Machine-learning estimates, not calculations

ML-estimated hybrid DFT (HSE06) run on rutile tin dioxide, Brᵢ diffusion, -1 charge state finished: migration barrier = 0.31 eV
ML-hybrid DFT (HSE06) run on zinc-blende gallium phosphide, vacancy-assisted diffusion of substitutional silicon on phosphorus sites, +2 charge state finished: migration barrier = 2.52 eV
estimated DFT (r2SCAN) run on rock-salt titanium nitride, vacancy-assisted diffusion of substitutional selenium on titanium sites finished: migration barrier = 4.02 eV
surrogate DFT (r2SCAN) run on bixbyite yttrium oxide, Clᵢ diffusion, +1 charge state finished: migration barrier = 1.67 eV
estimated DFT (r2SCAN) run on zinc-blende boron arsenide, vacancy-assisted diffusion of substitutional antimony on boron sites, +1 charge state finished: migration barrier = 4.29 eV
ML-DFT (r2SCAN) run on zinc-blende ZnTe, vacancy-assisted diffusion of substitutional oxygen on tellurium sites, -2 charge state finished: migration barrier = 2.08 eV
ML-hybrid DFT (HSE06) run on zinc-blende aluminum arsenide, Geᵢ diffusion, +2 charge state finished: migration barrier = 1.49 eV
ML-estimated DFT (r2SCAN) run on β-silicon nitride, Crᵢ diffusion, neutral finished: migration barrier = 0.46 eV
ML-predicted DFT (r2SCAN) run on NiSi [Pnma], F migration by the interstitial mechanism, orthorhombic finished: migration barrier = 0.55 eV
ML-estimated hybrid DFT (HSE06) run on garnet YAG, Cdᵢ diffusion, +2 charge state finished: migration barrier = 0.67 eV
surrogate hybrid DFT (HSE06) run on monoclinic zirconia, Nᵢ diffusion, +5 charge state finished: migration barrier = 1.66 eV
estimated DFT (r2SCAN) run on polar orthorhombic hafnium oxide, vacancy-assisted diffusion of substitutional iron on hafnium sites, -5 charge state finished: migration barrier = 2.31 eV
estimated DFT (r2SCAN) run on 3C-silicon carbide, vacancy-assisted diffusion of substitutional molybdenum on carbon sites, +1 charge state finished: migration barrier = 4.93 eV
ML-predicted hybrid DFT (HSE06) run on GeO2 [P3121], Cr migration by the interstitial mechanism, α-quartz, charge +4 finished: migration barrier = 1.01 eV
ML-hybrid DFT (HSE06) run on θ-alumina, Mnᵢ diffusion, +1 charge state finished: migration barrier = 0.36 eV
ML-hybrid DFT (HSE06) run on zinc-blende gallium antimonide, Taᵢ diffusion, +2 charge state finished: migration barrier = 1.64 eV